Machine-learning estimates for materials that may not exist (not simulated directly):

We ran ML-r2SCAN on Cr3Pt3Rh2 [No. 25] and found that its opaque-surface solar absorptance α_sol is 33.0 %.
When Ba2In7Ge [P-3] is calculated with ML-r2SCAN, the opaque-surface solar absorptance α_sol is 36.0 %.
We ran ML-r2SCAN on Li5In5Co4Pd6 [No. 44] and found that its opaque-surface solar absorptance α_sol is 35.8 %.
We ran ML-r2SCAN on Ga5Zn2Al [No. 194] and found that its opaque-surface solar absorptance α_sol is 11.8 %.
When Fe2PdS4 [No. 227] is calculated with ML-r2SCAN+rVV10, the opaque-surface solar absorptance α_sol is 49.9 %.
We ran ML-r2SCAN on Ca2Pd3IrSi4 [P-4m2] and found that its opaque-surface solar absorptance α_sol is 36.0 %.
We ran ML-r2SCAN on Mn4NiC2Bi [No. 187] and found that its opaque-surface solar absorptance α_sol is 41.5 %.
We ran ML-r2SCAN on TmAgSn [No. 186] and found that its opaque-surface solar absorptance α_sol is 49.1 %.
We ran ML-r2SCAN on La2ZnCu6Si2 [R3] and found that its opaque-surface solar absorptance α_sol is 40.8 %.
When HfMoIr6 [No. 123] is calculated with ML-r2SCAN, the opaque-surface solar absorptance α_sol is 35.8 %.
When BaMgPdZn [No. 160] is calculated with ML-r2SCAN, the opaque-surface solar absorptance α_sol is 35.2 %.
We ran ML-r2SCAN on Sc2MoRh9 [P4/mmm] and found that its opaque-surface solar absorptance α_sol is 30.2 %.
We ran ML-r2SCAN on Mg3Zr2 [No. 15] and found that its opaque-surface solar absorptance α_sol is 34.8 %.
When ScNiIn2 [No. 123] is calculated with ML-r2SCAN, the opaque-surface solar absorptance α_sol is 44.2 %.
When La2SiIn8 [No. 123] is calculated with ML-r2SCAN, the opaque-surface solar absorptance α_sol is 27.8 %.
We ran ML-r2SCAN+rVV10 on Ca12VBi2Te4P4Se6 [No. 123] and found that its opaque-surface solar absorptance α_sol is 72.7 %.
We ran ML-r2SCAN on ZrAuFe2 [No. 123] and found that its opaque-surface solar absorptance α_sol is 41.8 %.
We ran ML-r2SCAN on Ir3Ag [No. 191] and found that its opaque-surface solar absorptance α_sol is 24.3 %.
When Ti4Pt3Cu4 [No. 71] is calculated with ML-r2SCAN, the opaque-surface solar absorptance α_sol is 43.2 %.
When Ca14Ni23GeAs28Pt8 [No. 115] is calculated with ML-r2SCAN, the opaque-surface solar absorptance α_sol is 44.7 %.
When MgGa2Si2PtAu [No. 12] is calculated with ML-r2SCAN, the opaque-surface solar absorptance α_sol is 40.0 %.
We ran ML-r2SCAN on YbGa2Si2 [No. 139] and found that its opaque-surface solar absorptance α_sol is 42.3 %.
We ran ML-r2SCAN on CeCo9P4 [No. 140] and found that its opaque-surface solar absorptance α_sol is 42.4 %.
When ZnGa2W9 [No. 146] is calculated with ML-r2SCAN, the opaque-surface solar absorptance α_sol is 41.4 %.